A machine-learned model estimated all of the following values to approximate the stated functional; they are not calculations or measurements. Some random noise has been added.

If ML-predicted r2SCAN meta-GGA is used for the BaGe/Si(111) interface with an extra Ti atom between lattice sites (remark: an idealized interface), the resulting dopant segregation energy (positive if the dopant prefers the semiconductor interior to every interface site) is -0.6 eV.
The ML-predicted r2SCAN meta-GGA number for the segregation energy (energy change on moving the dopant from inside the semiconductor to its most stable interface site) of the CoSi2/Ge(110) heterointerface hosting Mn at an interstitial site (remark: an idealized interface) is about -4.2 eV.
The entry for the Te-on-Si substitution where NbCr2 (relaxed from COD 1524739) meets Si(111) (remark: an idealized interface) records the ML-predicted r2SCAN meta-GGA interface segregation energy as -2.2 eV.
If you need the segregation energy (final minus initial energy as the dopant leaves the semiconductor interior for the best interface site) for an interface between amorphous Sc0.6La0.4O1.5 and Si(100) containing a single Au interstitial (remark: an idealized interface; a learned potential made the glass), ML-predicted r2SCAN meta-GGA gives -1.04 eV.
Result for a single Ru interstitial at the plane of contact between Cr3Si (A15) and Si(100) (remark: an idealized interface), ML-predicted r2SCAN meta-GGA level, best-site segregation energy (interface minus semiconductor interior): -2.9 eV.
Density functional theory with ML-predicted r2SCAN meta-GGA puts the segregation energy (minimum dopant energy over interface sites minus its energy within the semiconductor) for Te substituting for Si where amorphous SiO2 meets Si(100) (remark: an idealized interface; a learned potential made the glass) at -1.02 eV.
What does ML-predicted r2SCAN meta-GGA give for the segregation energy (negative when the best interface site is more stable than a site inside the semiconductor) of substitutional Sb at the plane of contact between VSi2 (CrSi2 type) and Si(110) (remark: an idealized interface)? -1.0 eV.
For the Ti (hcp)/Ge(100) interface with substitutional As on the Ge site (remark: an idealized interface), ML-predicted r2SCAN meta-GGA gives the bulk-to-interface transfer energy (dopant energy at the best interface site minus that in the semiconductor) as -2.1 eV.
The segregation energy (final minus initial energy as the dopant leaves the semiconductor interior for the best interface site) that ML-predicted r2SCAN meta-GGA assigns to an extra Na atom between lattice sites at the Si(111) face beneath a layer of Mo3Ge (remark: an idealized interface) is -1.5 eV.
ML-predicted r2SCAN meta-GGA puts the dopant segregation energy for one N atom in an interstitial position in the interfacial region of CoSi2/Ge(111) (remark: an idealized interface) at about -1.3 eV.
System: the Be-on-Si substitution at the plane of contact between Y and SiGe(100) (remark: an idealized interface); functional: ML-predicted r2SCAN meta-GGA; segregation energy per dopant atom: about -1.6 eV.
The entry for an interstitial W atom placed at the PtGe2-on-Ge(100) interface (remark: an idealized interface) records the ML-predicted r2SCAN meta-GGA segregation energy per atom (most stable interface position minus a position inside the semiconductor) as -3.3 eV.
The table lists the ML-predicted r2SCAN meta-GGA segregation energy for a single Au interstitial sitting between the YGa6 (relaxed from COD 1523759) film and the SiGe(110) surface (remark: an idealized interface) as about -2.46 eV.
According to ML-predicted r2SCAN meta-GGA, the interface segregation energy (lowest-energy interface site minus semiconductor bulk site) for the Zr interstitial at the WB2/Si(111) interface (remark: an idealized interface) equals -4.31 eV.
The ML-predicted r2SCAN meta-GGA data give the dopant segregation energy (positive if the dopant prefers the semiconductor interior to every interface site) for a single Pd interstitial at the interface between TaC and Si(100) (remark: an idealized interface) as -1.77 eV.
This section concerns the Ge_Si substitutional defect at the interface of amorphous La2O3 on Si(100) (remark: an idealized interface; a learned potential made the glass), whose segregation energy (best interface site versus semiconductor bulk, negative values favour pile-up) in ML-predicted r2SCAN meta-GGA is -0.33 eV.
For the segregation energy (final minus initial energy as the dopant leaves the semiconductor interior for the best interface site) for the Zr interstitial located at the Si(110)/Mo3Ge boundary (remark: an idealized interface), the ML-predicted r2SCAN meta-GGA value is -2.37 eV.
The table lists the ML-predicted r2SCAN meta-GGA segregation energy (minimum dopant energy over interface sites minus its energy within the semiconductor) for substitutional Te on the Si site at the junction of Be5Au and Si(110) (remark: an idealized interface) as -1.7 eV.
